Output of a DFT surrogate for real and hypothetical materials (not first-principles results)

TlNpSe2Cl [P21/m]
functional: ML-r²SCAN+rVV10
electron effective mass m*: 9.7 m_e

KV2SbO8 [C2/m]
functional: ML-r²SCAN
electron effective mass m*: 2.50 m_e

K4Gd3ScTeS10 [R-3m]
functional: ML-r²SCAN
electron effective mass m*: 1.30 m_e

AgAlGe2O6 [C2/c]
functional: ML-r²SCAN
electron effective mass m*: 0.43 m_e

K3Al(O2)4 [I-42m]
functional: ML-r²SCAN
electron effective mass m*: 2.9 m_e

La6Mg6Te17As4S4 [P-1]
functional: ML-r²SCAN+rVV10
electron effective mass m*: 0.44 m_e

Nd3NiInSe7 [P63]
functional: ML-r²SCAN
electron effective mass m*: 5.8 m_e

Cd(BF4)2 [C2/c]
functional: ML-r²SCAN+rVV10
electron effective mass m*: 0.80 m_e

Cs2SrBeSb2 [Cc]
functional: ML-r²SCAN+rVV10
electron effective mass m*: 0.70 m_e

Ti2CoGaS2 [Pm]
functional: ML-r²SCAN
electron effective mass m*: 1.71 m_e

LaSc2AlS6 [C2/c]
functional: ML-r²SCAN+rVV10
electron effective mass m*: 1.41 m_e

CsSrPuZnTe4 [R3]
functional: ML-r²SCAN+rVV10, without spin-orbit coupling, over all directions
electron effective mass m*: 15.2 m_e

Cs2KScF6 [Fm-3m]
functional: ML-r²SCAN
electron effective mass m*: 2.63 m_e

Na2ZnGe2S6 [Cc]
functional: ML-r²SCAN
electron effective mass m*: 0.77 m_e

Rb3YV2O8 [R3]
functional: ML-r²SCAN
electron effective mass m*: 2.9 m_e

Ra3Ga3N5 [C2/c]
functional: ML-r²SCAN
electron effective mass m*: 0.227 m_e

YInS2 [C2/m]
functional: ML-HSE06 with spin-orbit coupling where it matters, over all directions
electron effective mass m*: 0.47 m_e

YMnO2(BO3) [P21]
functional: ML-r²SCAN+U
electron effective mass m*: 3.3 m_e

Hg2AsBr [Pmma]
functional: ML-r²SCAN+rVV10
electron effective mass m*: 0.128 m_e

ZnGa2S4 [I-4]
functional: ML-HSE06 with spin-orbit coupling where it matters, over all directions
electron effective mass m*: 0.269 m_e

SrPbSe2 [P4/mmm]
functional: ML-HSE06 with spin-orbit coupling where it matters
electron effective mass m*: 0.153 m_e

K4As2O5 [Cm]
functional: ML-r²SCAN+rVV10
electron effective mass m*: 1.67 m_e

CuAsTeSe [P3m1]
functional: ML-r²SCAN+rVV10
electron effective mass m*: 0.245 m_e

Cs2CeAg2Te4 [C2/m]
functional: ML-r²SCAN+rVV10
electron effective mass m*: 23.0 m_e